Ru₂Nb₄N₃H₅F in P1̄, #2, (001) face by ML-r2SCAN+D4 -> surface energy 0.37 J m-2